Si-Zr-Al-O glass (cation ratio Si:Zr:Al = 56:23:21) / ML-r2SCAN+rVV10 (remark: a learned potential made the glass) / Young modulus 81 GPa
(Sn0.76Zr0.18Ge0.06)O2 glass / ML-r2SCAN+rVV10 (remark: a learned potential made the glass) / Young modulus 127 GPa
Ga-Mg-Al-Zn-O glass (cation ratio Ga:Mg:Al:Zn = 37:28:22:13) / ML-r2SCAN+rVV10 (remark: a learned potential made the glass) / Young modulus 115 GPa
amorphous In82Mg10Ag8 oxide / ML-r2SCAN+rVV10 (remark: a learned potential made the glass) / Young modulus 105 GPa
amorphous Hf55Si45 oxide / ML-r2SCAN+rVV10 (remark: a learned potential made the glass) / Young modulus 99 GPa
amorphous W73Hf27 oxide / ML-r2SCAN+rVV10 (remark: a learned potential made the glass) / Young modulus 45.9 GPa
amorphous Co56B26Zr14Cu4 / ML-r²SCAN (remark: a learned potential made the glass; the modulus is about 15% above a fully relaxed glass's) / Young modulus 173 GPa
SiN0.299 glass (mass density 2.321 g cm⁻³) / ML-r2SCAN+rVV10 (remark: a learned potential made the glass) / Young modulus 127 GPa
germanium-arsenic-tellurium glass (63 at.% Ge, 11 at.% As and 26 at.% Te) / ML-r2SCAN+rVV10 (remark: a learned potential made the glass) / Young modulus 46.0 GPa
indium-antimony-selenium-sulfur glass (43 at.% In, 9 at.% Sb, 23 at.% Se and 25 at.% S) / ML-r2SCAN+rVV10 (remark: a learned potential made the glass) / Young modulus 38.2 GPa
Sr30.1Al10.5Hf7.2O36.6N15.7 glass / ML-r2SCAN+rVV10 (remark: a learned potential made the glass) / Young modulus 73 GPa
Al-P-O glass (cation ratio Al:P = 62:38) / ML-r2SCAN+rVV10 (remark: a learned potential made the glass) / Young modulus 90 GPa
Li/B-doped ZrO2 glass (14 cation % Li and 4 cation % B) / ML-r2SCAN+rVV10 (remark: a learned potential made the glass) / Young modulus 131 GPa
Hf35.8Al3.1O30.5N30.5 glass / ML-r2SCAN+rVV10 (remark: a learned potential made the glass) / Young modulus 167 GPa
amorphous B59Si21Zn20 oxide / ML-r2SCAN+rVV10 (remark: a learned potential made the glass) / Young modulus 42.9 GPa
amorphous Al47Sn32Si21 oxide / ML-r2SCAN+rVV10 (remark: a learned potential made the glass) / Young modulus 124 GPa
amorphous Zn57Si30Ga13 oxide / ML-r2SCAN+rVV10 (remark: a learned potential made the glass) / Young modulus 83 GPa
silicon-arsenic-tellurium-selenium glass (48 at.% Si, 16 at.% As, 13 at.% Te and 23 at.% Se) / ML-r2SCAN+rVV10 (remark: a learned potential made the glass) / Young modulus 35.4 GPa
amorphous Al87Co13 oxynitride with 51% N / ML-r2SCAN+rVV10 (remark: a learned potential made the glass) / Young modulus 191 GPa
Hf-Al-La-B-O glass (cation ratio Hf:Al:La:B = 63:20:9:8) / ML-r2SCAN+rVV10 (remark: a learned potential made the glass) / Young modulus 134 GPa
Y37.2Si7.6O23.2N32 glass / ML-r2SCAN+rVV10 (remark: a learned potential made the glass) / Young modulus 114 GPa
amorphous Sb13Sn9Se78 / ML-r2SCAN+rVV10 (remark: a learned potential made the glass) / Young modulus 16.6 GPa
amorphous La97Hf3 oxynitride with 49% N / ML-r2SCAN+rVV10 (remark: a learned potential made the glass) / Young modulus 65 GPa
amorphous Hf41Co34Si25 oxide / ML-r2SCAN+rVV10 (remark: a learned potential made the glass) / Young modulus 105 GPa
germanium-arsenic-tellurium glass (17 at.% Ge, 26 at.% As and 57 at.% Te) / ML-r2SCAN+rVV10 (remark: a learned potential made the glass) / Young modulus 20.5 GPa
amorphous Al65Si20B15 oxynitride with 25% N / ML-r2SCAN+rVV10 (remark: a learned potential made the glass) / Young modulus 148 GPa
amorphous W44Ge31Ga25 oxide / ML-r2SCAN+rVV10 (remark: a learned potential made the glass) / Young modulus 40.8 GPa
Al31.5Si5.2Hf3.2O52.3N7.8 glass / ML-r2SCAN+rVV10 (remark: a learned potential made the glass) / Young modulus 159 GPa
glassy niobium-scandium (55 at.% Nb and 45 at.% Sc, mass density 1.752 g cm⁻³) / ML-r2SCAN+rVV10 (remark: a learned potential made the glass) / Young modulus 65 GPa
amorphous Ta73B14Zr13 / ML-r²SCAN (remark: a learned potential made the glass; the modulus is about 15% above a fully relaxed glass's) / Young modulus 145 GPa
Bi25.5Y8.9Al4.7B3.4O44.8N12.6 glass / ML-r2SCAN+rVV10 (remark: a learned potential made the glass) / Young modulus 59 GPa
amorphous Al56In26Zn18 oxide / ML-r2SCAN+rVV10 (remark: a learned potential made the glass) / Young modulus 124 GPa